Estimates for ideal, clean interfaces

| Compound | Theory | Remark | Result |
|---|---|---|---|
| tetragonal AgGaS2 (110)/trigonal MgCl2 (0001) junction | ML-r2SCAN+rVV10 | - | ideal work of separation (W_sep) 0.16 J m⁻² |
| tetragonal V3B2 (110)/cubic BaZrO3 (110) junction | ML-r2SCAN+rVV10 | this method failed a lab check: work of separation | ideal work of separation (W_sep) 2.6 J m⁻² |
| P6422 TaSi2(10-10) on Pm-3m CsHgF3(110) | ML-r2SCAN+rVV10 | this method failed a lab check: work of separation | ideal work of separation (W_sep) 3.11 J m⁻² |
| P213 PtAl(100) on I4/mmm MoSi2(001) | ML-r2SCAN+rVV10 | - | ideal work of separation (W_sep) 2.72 J m⁻² |
| rhombohedral BiI3 (01-12)/trigonal Ge2Sb2Te5 (0001) junction | ML-r2SCAN+rVV10 | - | ideal work of separation (W_sep) 0.21 J m⁻² |
| hexagonal Nd2O3 (0001)/cubic C (111) junction | ML-r2SCAN+rVV10 | - | ideal work of separation (W_sep) 1.93 J m⁻² |
| P63/mmc Nd(0001) on Pm-3m MgAg(100) | ML-r2SCAN+rVV10 | - | ideal work of separation (W_sep) 2.11 J m⁻² |
| cubic LuPd (111)/cubic YB6 (110) junction | ML-r2SCAN+rVV10 | - | ideal work of separation (W_sep) 3.63 J m⁻² |
| trigonal Zr5Te6 (11-20)/orthorhombic Sr2SnS4 (100) junction | ML-r2SCAN+rVV10 | this method failed a lab check: work of separation | ideal work of separation (W_sep) 0.98 J m⁻² |
| hexagonal MoP (10-10)/orthorhombic Cu2CdGeS4 (110) junction | ML-r2SCAN+rVV10 | this method failed a lab check: work of separation | ideal work of separation (W_sep) 0.79 J m⁻² |
| tetragonal CoPt (100)/tetragonal MgSiAs2 (110) junction | ML-r2SCAN+rVV10 | this method failed a lab check: work of separation | ideal work of separation (W_sep) 2.62 J m⁻² |
| Ce(001) on V-ended VB2(0001) (aluminium diboride structure) | ML-r2SCAN+rVV10 | this method has passed no lab check, and failed one on pairs that react | separation work 3.18 J m⁻² |
| P63/mmc Sm(0001) on C2/m TaSb2(20-1) | ML-r2SCAN+rVV10 | - | ideal work of separation (W_sep) 2.38 J m⁻² |
| hexagonal Cr2AlC (0001)/orthorhombic LaInO3 (110) junction | ML-r2SCAN+rVV10 | this method failed a lab check: work of separation | ideal work of separation (W_sep) 2.95 J m⁻² |
| tetragonal Ti5Te4 (110)/tetragonal CuBSe2 (110) junction | ML-r2SCAN+rVV10 | this method failed a lab check: work of separation | ideal work of separation (W_sep) 0.33 J m⁻² |
| P63/mmc La(0001) on R-3m CsICl2(10-11) | ML-r2SCAN+rVV10 | this method failed a lab check: work of separation | ideal work of separation (W_sep) 2.64 J m⁻² |
| Pm-3m Cu3Au(110) on Fd-3m C(110) | ML-r2SCAN+rVV10 | this method failed a lab check: work of separation | ideal work of separation (W_sep) 3.45 J m⁻² |
| Immm Ti3B4(001) on I-42m V3S(101) | ML-r2SCAN+rVV10 | - | ideal work of separation (W_sep) 4.07 J m⁻² |
| body-centered cubic V (100)/face-centered cubic Pt (100) junction | ML-r2SCAN+rVV10 | - | ideal work of separation (W_sep) 5.71 J m⁻² |
| P63/mmc MoS2(0001) on Pnma CaZrO3(100) | ML-r2SCAN+rVV10 | - | ideal work of separation (W_sep) 0.45 J m⁻² |
| orthorhombic perovskite KNbO3 (100)/tetragonal SrTiN2 (001) junction | ML-r2SCAN+rVV10 | - | ideal work of separation (W_sep) 0.57 J m⁻² |
| monoclinic InTaO4 (110)/orthorhombic MgSiN2 (010) junction | ML-r2SCAN+rVV10 | - | ideal work of separation (W_sep) 2.29 J m⁻² |
| Rh (001) deposited on Sr-terminated SrVO3 (001) | ML-r2SCAN+rVV10 | this method has passed no lab check, and failed one on pairs that react | separation work 1.43 J m⁻² |
| Im-3m W(111) on R-3m TlBiTe2(0001) | ML-r2SCAN+rVV10 | this method failed a lab check: work of separation | ideal work of separation (W_sep) 1.51 J m⁻² |